Task: estimate the ML-DFT (r2SCAN) result for Mn3Al13O26H10 [R-3m, #166].
Answer: optical permittivity ε_opt 3.06

Q: What does ML-hybrid DFT (HSE06) give for Rb2MoOBr5 [I4mm, #107]?
A: The optical permittivity ε_opt is 3.35.

Task: estimate the ML-hybrid DFT (HSE06) result for Ga2Te3 [I41md].
Answer: optical permittivity ε_opt 6.87

Task: estimate the ML-hybrid DFT (HSE06) result for LiBaPO4 [Pnma, #62].
Answer: optical permittivity ε_opt 2.73

Q: What does ML-hybrid DFT (HSE06) give for Ta2AlFeCuPdO11 [P-1]?
A: The optical permittivity ε_opt is 5.68.

Task: estimate the ML-DFT (r2SCAN) result for Mg3Ga2Se6 [P-1].
Answer: r2SCAN electronic dielectric constant 5.22

Task: estimate the ML-DFT (r2SCAN) result for RbUO3F [P21/m, #11].
Answer: r2SCAN electronic dielectric constant 3.17

Q: What does ML-hybrid DFT (HSE06) give for SrRbF6 [P-1]?
A: The optical permittivity ε_opt is 2.55.

Task: estimate the ML-hybrid DFT (HSE06) result for H18C6I3BrN2 [P-1, #2].
Answer: optical permittivity ε_opt 3.21

Q: What does ML-r2SCAN and r2SCAN+rVV10 give for NaOCAs [P21/m]?
A: The optical permittivity ε_opt is 3.55.

Task: estimate the ML-DFT (r2SCAN) result for Li4Ti4ZnO11 [C2, #5].
Answer: optical permittivity ε_opt 4.76

Q: What does ML-DFT (r2SCAN) give for MgScGaTiO6 [P63mc]?
A: The optical permittivity ε_opt is 4.28.

Task: estimate the ML-DFT (r2SCAN) result for KTaO3 [P4/mbm].
Answer: optical permittivity ε_opt 4.88

Q: What does ML-DFT (r2SCAN) give for Mg2ScMo2Cl2O8 [R3, #146]?
A: The optical permittivity ε_opt is 4.06.

Task: estimate the ML-hybrid DFT (HSE06) result for PuZn2F6 [P-1, #2].
Answer: optical permittivity ε_opt 2.88

Q: What does ML-DFT (r2SCAN) give for MgGeSe2 [R-3m, #166]?
A: The r2SCAN electronic dielectric constant is 12.3.

Q: What does ML-r2SCAN and r2SCAN+rVV10 give for C10H12O14Y2 [P-1]?
A: The optical permittivity ε_opt is 2.66.

Task: estimate the ML-DFT (r2SCAN) result for MnSO3 [Cc].
Answer: optical permittivity ε_opt 3.04

Task: estimate the ML-r2SCAN+rVV10 and HSE06 result for Cs2TeSe4 [C2, #5].
Answer: optical permittivity ε_opt 6.28

Q: What does ML-DFT (r2SCAN) give for Ag3SbSe3 [P21/c, #14]?
A: The r2SCAN electronic dielectric constant is 10.1.

Task: estimate the ML-DFT (r2SCAN) result for Hf15TiO32 [R3m].
Answer: optical permittivity ε_opt 4.73

Task: estimate the ML-DFT (r2SCAN) result for CsSb2I7 [Fmm2, #42].
Answer: optical permittivity ε_opt 6.56

Task: estimate the ML-hybrid DFT (HSE06) result for BaSiBO4F [P21/c, #14].
Answer: optical permittivity ε_opt 2.65

Q: What does ML-DFT (r2SCAN) give for InSiSe3 [C2/m, #12]?
A: The r2SCAN electronic dielectric constant is 7.81.

Task: estimate the ML-hybrid DFT (HSE06) result for RbPt2IrSe6 [P63/mcm].
Answer: optical permittivity ε_opt 8.7

Q: What does ML-DFT (r2SCAN) give for LaPS3 [Pnma, #62]?
A: The r2SCAN electronic dielectric constant is 6.88.

Task: estimate the ML-hybrid DFT (HSE06) result for KAgCO3 [Pcca, #54].
Answer: optical permittivity ε_opt 2.79

Q: What does ML-HSE06, on the structure from r2SCANh give for AgCu2NbTe4 [P-42m, #111]?
A: The optical dielectric constant ε_∞ calculated with HSE06 is 7.78.

Q: What does ML-DFT (r2SCAN) give for Cs3SiF7 [P4/mbm]?
A: The optical permittivity ε_opt is 2.17.

Q: What does ML-hybrid DFT (HSE06) give for Rb2NaTlF6 [Fm-3m, #225]?
A: The optical permittivity ε_opt is 2.12.

Task: estimate the ML-DFT (r2SCAN) result for Sr3ScAlO6 [R-3c, #167].
Answer: optical permittivity ε_opt 3.66

Q: What does ML-r2SCAN and r2SCAN+rVV10 give for Cs7K3CdBr12 [Cmmm, #65]?
A: The optical permittivity ε_opt is 2.60.